In place of calculations or measurements, all entries below give a machine-learned model's estimate of what the named method would yield. Some random noise has been added.

We consider the defect in germanium made by adding one Al atom in an interstitial position to a vacancy whose nearest neighbours include one In, for which the ML-HSE06 interstitial binding energy (relative to the existing neutral cluster and a distant neutral interstitial, positive if bound) is 4.35 eV.
Density functional theory with ML-r2SCAN puts the dopant segregation energy (positive if the dopant prefers the semiconductor interior to every interface site) for one Sn atom in place of a host Si atom at the interface of HfGe on Si(110) (remark: an idealized interface) at about -0.59 eV.
For one Nb atom in place of a host Si atom and substitutional F on neighbouring sites in Si (Fd-3m), we find the ML-HSE06 neutral-pair binding energy to be 2.9 eV.
With exchange and correlation described by ML-HSE06, the complex binding energy (sum of the two neutral formation energies minus that of the neutral pair) for the Ru_Si substitutional defect and Zr on the Si sublattice in adjacent positions in the SiGe, ordered as zinc blende (the real alloy is random) lattice is 0.2 eV.
ML-r2SCAN+rVV10 work of separation (relaxed separated slabs minus the joined interface, per unit area, with the impurity on its preferred side) for TiN(001) deposited over 0.30 ML of S on rutile-type OsO2(110) (remark: this method has passed no lab check, and failed one on pairs that react): about 2.2 J/m2.
The ML-r2SCAN+rVV10 value of the interfacial work of separation for Au(001) on IrO2(100) (rutile structure) with Ti at 0.80 monolayer coverage where the two meet (remark: this method has passed no lab check, and failed one on pairs that react) is about 1.68 J/m².
We consider interstitial B and an extra Co atom between lattice sites side by side in germanium, for which the ML-HSE06 defect-pair binding energy (all species neutral, positive for attraction) is 2.31 eV.
[ML-r2SCAN] The segregation energy per atom (most stable interface position minus a position inside the semiconductor) for substitutional Ge on the Si site at the interface of Si(001) with an overlayer of YPt2 (remark: an idealized interface) is -0.14 eV.
ML-r2SCAN puts the bulk-to-interface transfer energy (dopant energy at the best interface site minus that in the semiconductor) for C at an interstitial site at the SrSi (relaxed from COD 1538529)/SiGe(110) interface (remark: an idealized interface) at about -1.8 eV.
As for substitutional Al on the Si site at the plane of contact between Y3Si5 and SiGe(110) (remark: an idealized interface), the interfacial dopant segregation energy with ML-r2SCAN comes out at -0.2 eV.
The ML-r2SCAN value of the segregation energy per atom (most stable interface position minus a position inside the semiconductor) for one Au atom in an interstitial position at the SiGe(001) face beneath a layer of La (remark: an idealized interface) is -3.8 eV.
For the Te-on-Si substitution sitting between the V2C film and the Si(001) surface (remark: an idealized interface), the ML-r2SCAN dopant segregation energy is about -2.11 eV.
In the ML-r2SCAN description of an extra Al atom between lattice sites located at the Ge(001)/Ir (fcc) boundary (remark: an idealized interface), the best-site segregation energy is about -3.0 eV.
If ML-r2SCAN is used for the Ca/Si(001) interface with the S-on-Si substitution (remark: an idealized interface), the resulting interfacial segregation energy is about -4.41 eV.
The entry for Sr-ended SrMoO3(001) (cubic perovskite structure) coated with Sb(0001), with 7.2e14 C atoms per square centimetre at the boundary (remark: not checked against measurements) records the ML-r2SCAN relaxed adhesion energy (work per area to split the interface, minimized over which surface keeps the impurity) as about 0.2 J/m2.
The predicted defect-pair binding energy for a pair of adjacent defects in cubic BN comprising a single C atom replacing N and the Au interstitial (remark: all defects neutral), using ML-HSE06, is 3.2 eV.
According to ML-r2SCAN, the segregation energy for O at an interstitial site at the boundary between Si(110) and a film of TaC (remark: an idealized interface) equals -0.64 eV.
